Machine-learning estimates, not calculations

CuGaS2(101) deposited on ZrSe3(001) by estimated r2SCAN+rVV10 -> work of separation 0.31 J/m²
Fm-3m NdS(100) on P4/nmm ZrSiSe(001) by estimated r2SCAN+rVV10 -> work of separation 0.74 J/m²
In(110) deposited on MgWO4(010) by estimated r2SCAN+rVV10 (remark: this method failed a lab check: work of separation) -> work of separation 0.31 J/m²
LuPd(110) deposited on Pt2Ge3(100) by estimated r2SCAN+rVV10 -> work of separation 2.99 J/m²
YNi2(100) deposited on A15 W(100) by estimated r2SCAN+rVV10 -> work of separation 5.01 J/m²
Xe(100) deposited on t-ZrO2(100) by estimated r2SCAN+rVV10 -> work of separation 0.2 J/m²
Ni2Ge(100) deposited on SrWO4(112) by estimated r2SCAN+rVV10 (remark: this method failed a lab check: work of separation) -> work of separation 0.98 J/m²
Pd(110) deposited on NaBr(100) by estimated r2SCAN+rVV10 (remark: this method failed a lab check: work of separation) -> work of separation 0.72 J/m²
P-3m1 CaZn2P2(0001) on I-42d CuInS2(110) by estimated r2SCAN+rVV10 -> work of separation 0.63 J/m²
HfSi2(021) deposited on Bi4Se3(0001) by estimated r2SCAN+rVV10 -> work of separation 0.68 J/m²
LaZn(100) deposited on HgIn(10-14) by estimated r2SCAN+rVV10 -> work of separation 2.14 J/m²
Ca(111) deposited on BaH2(100) by estimated r2SCAN+rVV10 (remark: this method failed a lab check: work of separation) -> work of separation 0.72 J/m²
LaSb5O12(10-14) deposited on BaMgF4(010) by estimated r2SCAN+rVV10 -> work of separation 0.41 J/m²
film of Cu3Au(111) on MoO2(100) by estimated r2SCAN+rVV10 (remark: this method has passed no lab check, and failed one on pairs that react) -> work of separation 1.65 J/m²
film of Ni(001) on W5Si3(101) by estimated r2SCAN+rVV10 (remark: this method has passed no lab check, and failed one on pairs that react) -> work of separation 4.62 J/m²
Ta2Se(001) deposited on Bi2Ir2O7(100) by estimated r2SCAN+rVV10 -> work of separation 0.52 J/m²
Ag2GeS3(100) deposited on V2O5(001) by estimated r2SCAN+rVV10 -> work of separation 0.22 J/m²
Cmcm BaPd(010) on Imma SiB3(100) by estimated r2SCAN+rVV10 (remark: this method failed a lab check: work of separation) -> work of separation 2.25 J/m²
Pm-3m BaMoO3(110) on Fm-3m SrF2(110) by estimated r2SCAN+rVV10 (remark: this method failed a lab check: work of separation) -> work of separation 0.87 J/m²
Cu3TaSe4(110) deposited on BeTe(110) by estimated r2SCAN+rVV10 -> work of separation 0.62 J/m²
P-3m1 PtSe2(0001) on I-42d CuPN2(110) by estimated r2SCAN+rVV10 (remark: this method failed a lab check: work of separation) -> work of separation 0.61 J/m²
Ba3Nb2O8(01-12) deposited on Ca3WO6(10-1) by estimated r2SCAN+rVV10 -> work of separation 1.27 J/m²
TaSi2(10-10) deposited on Ag(100) by estimated r2SCAN+rVV10 -> work of separation 2.2 J/m²
film of RuAl(110) on Nb2C(0001) by estimated r2SCAN+rVV10 (remark: this method has passed no lab check, and failed one on pairs that react) -> work of separation 5.04 J/m²
LuRh2(100) deposited on AgYTe2(001) by estimated r2SCAN+rVV10 (remark: this method failed a lab check: work of separation) -> work of separation 1.67 J/m²
Ta(110) deposited on ZnCr2O4(110) by estimated r2SCAN+rVV10 (remark: this method failed a lab check: work of separation) -> work of separation 3.2 J/m²
SrRuO3(100) deposited on MgF2(101) by estimated r2SCAN+rVV10 (remark: this method failed a lab check: work of separation) -> work of separation 0.73 J/m²
Ba2ZnBi2(010) deposited on Sr2GeSe4(010) by estimated r2SCAN+rVV10 -> work of separation 0.61 J/m²
Cmcm YGe(001) on I4mm Pb2ZrTiO6(110) [perovskite (100)] by estimated r2SCAN+rVV10 (remark: this method failed a lab check: work of separation) -> work of separation 1.92 J/m²
film of Ca(111) on N-terminated MoN(11−20) by estimated r2SCAN+rVV10 (remark: this method has passed no lab check, and failed one on pairs that react) -> work of separation 2.64 J/m²
ZrMo2(100) deposited on RbLaO2(0001) by estimated r2SCAN+rVV10 (remark: this method failed a lab check: work of separation) -> work of separation 0.46 J/m²
film of Ag(001) on MoN(10−11) by estimated r2SCAN+rVV10 (remark: this method has passed no lab check, and failed one on pairs that react) -> work of separation 2.08 J/m²